A fitted model's guesses for real and hypothetical materials:

We ran ML-DFT-r2SCAN on Mn₂PrSi₂ [I4/mmm, no. 139] and found that its unscreened Drude plasma frequency ħω_p is 2.58 eV.

We ran ML-DFT-r2SCAN on La6CuSn2 [P4/nmm] and found that its unscreened Drude plasma frequency ħω_p is 2.19 eV.

When Pd₃RhTi₄ [P1, no. 1] is calculated with ML-DFT-r2SCAN, the unscreened Drude plasma frequency ħω_p is 2.89 eV.

We ran ML-DFT-r2SCAN on PtSnMn₂ [I-4m2, no. 119] and found that its unscreened Drude plasma frequency ħω_p is 3.53 eV.

When Sn₄Cr₈MnMg₈Ba₂ [P4mm, no. 99] is calculated with ML-DFT-r2SCAN, the unscreened Drude plasma frequency ħω_p is 2.12 eV.

We ran ML-r²SCAN+rVV10 on Ba₃Sb₄ [Cmcm, no. 63] and found that its unscreened Drude plasma frequency ħω_p is 1.31 eV.

When Ir₄AgCa₂Sr₆Na₃Se₂₄ [Pmc2₁, no. 26] is calculated with ML-DFT-r2SCAN, the unscreened Drude plasma frequency ħω_p is 1.72 eV.

We ran ML-DFT-r2SCAN on Ru₃NiCu₂Sc₆ [Fm-3m, no. 225] and found that its unscreened Drude plasma frequency ħω_p is 4.23 eV.

We ran ML-DFT-r2SCAN on ZnSrGe [Pnma, no. 62] and found that its unscreened Drude plasma frequency ħω_p is 1.70 eV.

When AgZrHf [P4/mmm, no. 123] is calculated with ML-DFT-r2SCAN, the unscreened Drude plasma frequency ħω_p is 3.39 eV.

We ran ML-DFT-r2SCAN on ScAg2 [Cmcm] and found that its unscreened Drude plasma frequency ħω_p is 4.24 eV.

When V₄TaSi₃ [I4/mcm, no. 140] is calculated with ML-DFT-r2SCAN, the unscreened Drude plasma frequency ħω_p is 2.42 eV.

We ran ML-DFT-r2SCAN on CuY₂Ge [Amm2, no. 38] and found that its unscreened Drude plasma frequency ħω_p is 2.57 eV.

We ran ML-DFT-r2SCAN on Sc4MoIr2Zn [R-3m] and found that its unscreened Drude plasma frequency ħω_p is 3.57 eV.

When MgIrHfY [F-43m, no. 216] is calculated with ML-DFT-r2SCAN, the unscreened Drude plasma frequency ħω_p is 2.46 eV.

We ran ML-r²SCAN+rVV10 on Rh₄AgO₈ [F-43m, no. 216] and found that its unscreened Drude plasma frequency ħω_p is 1.29 eV.